Predictions of a model fitted to DFT (not simulated directly):

With ML-HSE06, we obtain for a (201)-oriented surface of K2F3 (C2/m) (from the bulk band edges) an ionization energy of 8.03 eV.
Calculations on a (001)-oriented surface of Ag2CaS2 (I4_1/amd) (from the bulk band edges) with ML-HSE06 yield an ionization energy of 5.50 eV.
Calculations on the (001) surface of HgCd4Te5 (I-4m2) (from the bulk band edges) with ML-HSE06 yield an ionization energy of 5.42 eV.
With ML-HSE06, we obtain for a (10-11)-oriented surface of Mn2RaBaO6 (P6_3/mmc) (from the bulk band edges) an ionization energy of 5.50 eV.
Calculations on a (211)-oriented surface of LaScB2O6 (P-1) (from the bulk band edges) with ML-HSE06 yield an ionization energy of 7.61 eV.
With ML-HSE06, we obtain for a (210)-oriented surface of RuYO3 (Pnma) (from the bulk band edges) an ionization energy of 5.31 eV.
With ML-HSE06, we obtain for a (10-1)-oriented surface of As2Te2S (P2_1/c) (from the bulk band edges) an ionization energy of 5.27 eV.
Calculations on a (010)-oriented surface of In2MnNiO6 (P2_1/c) (from the bulk band edges) with ML-r2SCAN+U yield an ionization energy of 6.45 eV.
Calculations on a (001)-oriented surface of Ti4CdO9 (Pmmn) (from the bulk band edges) with ML-r2SCAN yield an ionization energy of 7.12 eV.
Calculations on a (112)-oriented surface of CuRb2P (Pnma) (from the bulk band edges) with ML-r2SCAN yield an ionization energy of 2.30 eV.
With ML-HSE06, we obtain for a (013)-oriented surface of Mo3LiCsO10 (Pnma) (from the bulk band edges) an ionization energy of 8.52 eV.
With ML-HSE06, we obtain for a (100)-oriented surface of ordered Zn0.75Mg0.25Te (P-43m) (from the bulk band edges) an ionization energy of 5.68 eV.